| compound | symmetry | method | result |
|---|---|---|---|
| Sc-Cu-In compound Sc5CuIn4 | P4/mmm, #123 | ML-r2SCAN | ωp 3.41 eV |
| Sc-Mg-Pd compound Sc2Mg2Pd3 | R-3m, #166 | ML-r2SCAN | ωp 4.20 eV |
| Ta-Zn-Pt-Rh compound Ta8Zn8PtRh7 | Fmmm, #69 | ML-r2SCAN, from the Fermi surface | average plasma frequency 3.23 eV |
| Sm5Zr2Si4NiIr3Ru2 | C2, #5 | ML-r2SCAN | ωp 1.98 eV |